Surrogate-model predictions

surrogate HSE06 gives Cd on Zr's site next to La on Hf's site in HfZrO4 (Pc) (an ordered alloy) a pair binding energy at total charge -1 of 0.65 eV.